Neither calculated nor measured, every value below is a machine-learned model's estimate of what the named method would find. Some random noise has been added.

For Pt (001)/baddeleyite-structured HfO2 (-111) with O at a coverage of 1 ML between film and substrate (remark: not checked against measurements), the ML-r2SCAN meta-GGA relaxed separation work (lower of the values for leaving the impurity on the film or on the substrate) is about 0.1 J m⁻².
Within ML-r2SCAN meta-GGA, the interfacial work of separation (both surfaces relaxed, impurity retained by the one that binds it more strongly) for a layer of Au (111) on a substrate of NbC (110) with 1.1e15 atoms/cm² of H sandwiched between them (remark: not checked against measurements) comes to 1.0 J m⁻².
In the ML-r2SCAN meta-GGA description of the Cr (110)/Ta2C (0001) junction incorporating B at a coverage of 0.56 ML (remark: not checked against measurements), the film-substrate work of separation (including relaxation, with the impurity remaining on the surface where it is more stable) is about 5.8 J m⁻².
ML-r2SCAN+rVV10 puts the relaxed separation work for the Cr (110)/Y2SiO5 (001) interface with F at an areal density of 9.7 nm^-2 (remark: this method failed a lab check: a work of adhesion's change between two substrates) at 1.3 J m⁻².
Checked the ML-r2SCAN meta-GGA relaxed work of separation (cost per unit area of detaching the film, with the impurity on the more favourable face) for In (101)/Hf-terminated HfB2 (0001) with Cl at 1/2 monolayer coverage between film and substrate (remark: not checked against measurements) and got 0.5 J m⁻².
Q: What is the ML-r2SCAN meta-GGA relaxed separation work (lower of the values for leaving the impurity on the film or on the substrate) for the Al3Sc (111)/NbB (010) boundary decorated with an amount of F equivalent to 3/4 ML (remark: not checked against measurements)? A: about 1.3 J m⁻².
Note on Rh (111) on PtSi (011) with N impurities at 5.1e14 cm⁻² between them (remark: not checked against measurements): interfacial work of separation with ML-r2SCAN meta-GGA is 1.7 J m⁻².
For the work of separation of La (111) on TiN (001) with N at a dose of 8.4e14 cm^-2 trapped beneath the film (remark: not checked against measurements), ML-r2SCAN meta-GGA yields 0.4 J m⁻².
Evaluating the relaxed separation work for Cu (001) on B-terminated TaB2 (0001) with 11.4 atoms/nm² of Ti where the two meet (remark: not checked against measurements) with ML-r2SCAN meta-GGA gives 3.92 J m⁻².
In ML-r2SCAN meta-GGA, the relaxed work of separation (cost per unit area of detaching the film, with the impurity on the more favourable face) associated with NiAl (110) on Ti2N (110) with Cr at a coverage of 1/4 ML trapped beneath the film (remark: not checked against measurements) is 3.1 J m⁻².
Question: For VC (001) covered first with an amount of C equivalent to 1/4 ML and then with In (101) (remark: not checked against measurements), what is the impurity-modified work of separation in ML-r2SCAN meta-GGA? Answer: 0.73 J m⁻².
[ML-r2SCAN meta-GGA] The relaxed film-substrate work of separation for RuAl (110) on ScB2 (10-11) with an amount of H equivalent to 1/4 ML trapped beneath the film (remark: not checked against measurements) is 2.2 J m⁻².
The ML-r2SCAN meta-GGA result for the work of separation (relaxed separated slabs minus the joined interface, per unit area, with the impurity on its preferred side) of a layer of Cu (001) on a substrate of TiC (110) with 2.5 atoms of Cl per square nanometre sandwiched between them (remark: not checked against measurements) is about 2.5 J m⁻².
Question: For Pt (001) in contact with WO3 (010) across an interface containing Zr at 0.88 monolayer coverage (remark: this method failed a lab check: a work of adhesion's change between two substrates), what is the film-substrate work of separation (including relaxation, with the impurity remaining on the surface where it is more stable) in ML-r2SCAN+rVV10? Answer: 3.5 J m⁻².
